{"compound": "KNd(CO3)2", "space_group": "Pc", "method": "ML-r2SCAN+rVV10 shifted to the HSE06 gap", "absorption threshold for vertical transitions at α = 10 μm⁻¹ [eV]": 7.42}